Estimates, from a fitted model

Columns: ML-estimated volume per atom [Å³ per atom]; ML-estimated Debye temperature Θ_D [K]; ML-estimated formation enthalpy [eV/atom]; ML-estimated bulk modulus B [GPa]; ML-estimated highest optical phonon frequency [cm⁻¹]
P21/c C8H32B6PO2: 8.80 321 -0.32 11.4 3268
NdCrHO5: 12.65 354 -2.34 69 1840
PbAs2H16C6O2: 10.88 222 -0.17 10.9 3193
TiSiTe: 19.71 312 -0.71 40.1 402
La3Zn3NO10: 12.97 386 -2.56 122 973
P-1 RbK3PbO4: 21.3 216 -1.48 33.4 564
Cs2NaFeBa6N6: 26.9 161 -0.56 30.2 669
DyHfSb: 24.5 217 -0.87 86 177